crystal & symmetry & theory & remark & result \\
\hline
Ti$_3$Pt on an a-HfO$_2$ substrate, interfacial oxygen 4.5 nm⁻² & - & ML-r²SCAN & a learned potential made the glass & rigid work of separation 3.96 J/m² \\
a-Ge$_{0.6}$Si$_{0.4}$O$_{1.71}$P$_{0.19}$/4H-SiC insulator-semiconductor interface & - & ML-r2SCAN with hybrid band edges & a learned potential made the glass; this method failed a lab check & conduction band discontinuity (Ge$_{0.6}$Si$_{0.4}$O$_{1.71}$P$_{0.19}$ minus 4H-SiC) 1.89 eV \\
Fr$_4$CaZn$_3$F$_{12}$ & R$\bar{3}$m & ML-r²SCAN & - & static dielectric constant 8.6 \\
ZrW glass & - & ML-r²SCAN & a learned potential made the glass & gravimetric density 11.66 g/cm^3 \\